Surrogate-model predictions

Q: What does surrogate r²SCAN+rVV10 give for R-3m NaHF2(01-12) on R-3m RbLuO2(10-14)?
A: The ideal work of separation (W_sep) is 0.58 J/m².

Task: estimate the surrogate r²SCAN+rVV10 result for CuPd(110) deposited on K-terminated cubic perovskite-structured KMgF3(001) (remark: this method failed a lab check: a work of adhesion's change between two substrates).
Answer: separation work 0.38 J/m²

Q: What does surrogate r²SCAN+rVV10 give for AgSbF6(100) [Ia-3]/BaHI(001) [P4/nmm]?
A: The ideal work of separation (W_sep) is 0.43 J/m².

Task: estimate the surrogate r²SCAN+rVV10 result for YbSi2(11-20) [P6/mmm]/YCu5(11-21) [P6/mmm].
Answer: ideal work of separation (W_sep) 2.45 J/m²

Task: estimate the surrogate r²SCAN+rVV10 result for ZrN(100) [Fm-3m]/BiCuS2(001) [Pnma] (remark: this method failed a lab check: work of separation).
Answer: ideal work of separation (W_sep) 1.62 J/m²

Task: estimate the surrogate r²SCAN+rVV10 result for MoC(11-20) [P-6m2]/WSi2(101) [I4/mmm].
Answer: ideal work of separation (W_sep) 3.4 J/m²

Task: estimate the surrogate r²SCAN+rVV10 result for La10Si8O3(10-10) [P6/mmm]/TaIr3(111) [Pm-3m].
Answer: ideal work of separation (W_sep) 3.34 J/m²

Q: What does surrogate r²SCAN+rVV10 give for Pd2Ge(10-10) [P-62m]/BaHI(001) [P4/nmm] (remark: this method failed a lab check: work of separation)?
A: The ideal work of separation (W_sep) is 0.61 J/m².